# Output of a DFT surrogate (not calculations)

Calculations on strontium thorium niobium oxide (SrThNb₂O₈) (space group C2, #5) with ML-HSE06 yield a static dielectric constant of 22.1.

Calculations on barium strontium titanium oxide (Ba₂SrTi₂O₇) (space group C2/c, #15) with ML-HSE06 yield a static dielectric constant of 37.2.

With ML-HSEsol, we obtain for iron thorium selenide (FeTh₂Se₅) (space group Pbam, #55) a static dielectric constant of 26.3.

Calculations on P₃N₃Br₃F₃ (space group Cmc2₁, #36) with ML-r²SCAN+rVV10 and HSE06 yield a static dielectric constant of 3.81.

Calculations on lithium bromide (LiBr) (space group Amm2, #38) with ML-r²SCAN+D4 yield a static dielectric constant of 6.46.

With ML-r²SCAN+rVV10 and HSE06, we obtain for Fe₂Sr₄SiS₄I₇ (space group C2/c, #15) a static dielectric constant of 9.2.

With ML-r²SCAN+U, with HSE06's ε∞, we obtain for ZnLi₂SiO₄ (space group Pmn2₁, #31) a static dielectric constant of 6.21.

With ML-HSE06, we obtain for Bi₃Mg₂Ba₄C₉O₁₅N₉ (space group P1, #1) a static dielectric constant of 14.1.

Calculations on SeS₂ (space group P2₁2₁2₁, #19) with ML-r²SCAN and r²SCAN+rVV10 yield a static dielectric constant of 6.48.

With ML-r2SCAN, we obtain for Mg₄Na₂GeSb₂S₁₀ (space group P1̄, #2) a static dielectric constant of 17.0.

Calculations on barium zinc nickel fluoride (BaZnNiF₆) (space group P3̄1c, #163) with ML-r²SCAN+U and HSE06 yield a static dielectric constant of 7.4.

Calculations on CrBF₆ (space group P2₁/m, #11) with ML-r²SCAN+U and HSE06 yield a static dielectric constant of 4.13.

With ML-r²SCAN+U and HSE06, we obtain for lutetium tungsten oxide (LuWO₄) (space group Cmmm, #65) a static dielectric constant of 30.9.

With ML-r2SCAN, we obtain for Na2Pa2As4S9O3 (space group Fdd2) a static dielectric constant of 13.2.

With ML-HSE06, we obtain for AuReAlTi₃O₁₀ (space group P1̄, #2) a static dielectric constant of 21.9.

Calculations on PbTlRbCs₂Br₄Cl₄ (space group P1̄, #2) with ML-r²SCAN and r²SCAN+rVV10 yield a static dielectric constant of 9.5.